# A fitted model's guesses for real and hypothetical materials (not simulated directly)

1. Zn3TeS2 [Cc], at a temperature of 300 K: ML-r2SCAN+rVV10 phonon frequency below which 90% of the heat is carried 78 cm⁻¹
2. GaTaO4 (gallium tantalate) [P-4m2], at a temperature of 300 K: ML-r²SCAN phonon frequency below which 90% of the heat is carried 224 cm⁻¹
3. Pt2SiS6 [C2/m], at a temperature of 300 K: ML-r2SCAN+rVV10 phonon frequency below which 90% of the heat is carried 139 cm⁻¹
4. Ca5Br8Cl2 [P4/n], at a temperature of 300 K: ML-r2SCAN+rVV10 phonon frequency below which 90% of the heat is carried 120 cm⁻¹
5. AgSr2PO6 [I4/m], at a temperature of 300 K: ML-r²SCAN phonon frequency below which 90% of the heat is carried 275 cm⁻¹
6. Ba2Ta2O7 [C2/m], at 300 K: ML-r²SCAN phonon frequency below which 90% of the heat is carried 168 cm⁻¹
7. RuGa2Al [P42nm], at 300 K: ML-r²SCAN phonon frequency below which 90% of the heat is carried 148 cm⁻¹
8. HSmP4O12 [C2/c], at a temperature of 300 K: ML-r²SCAN phonon frequency below which 90% of the heat is carried 183 cm⁻¹
9. Zr3PuCa3BrCl8 [P21/m], at a temperature of 300 K: ML-r2SCAN+U phonon frequency below which 90% of the heat is carried 117 cm⁻¹
10. Ga2Ag2TeSe3 [C2], at a temperature of 300 K: ML-r2SCAN+rVV10 phonon frequency below which 90% of the heat is carried 105 cm⁻¹
11. Cr3Si2Sb3Te2As9 [P1], at a temperature of 300 K: ML-r2SCAN+rVV10 phonon frequency below which 90% of the heat is carried 89 cm⁻¹
12. NiFeO2 [P63/mmc], at 300 K: ML-r2SCAN+U phonon frequency below which 90% of the heat is carried 229 cm⁻¹